Estimated by a model fitted to DFT

With ML-estimated r2SCAN+rVV10, we obtain for cubic LaTe(100) deposited on cubic Co(110) a work of separation of 2.03 J/m².
Calculations on Im-3m Na(110) on Pm-3m SrTl(110) with ML-estimated r2SCAN+rVV10 yield a work of separation of 0.81 J/m².